Learned estimates of DFT results.

[ML-r²SCAN] CaAuIr (#83): volume = 19.9 Å³ per atom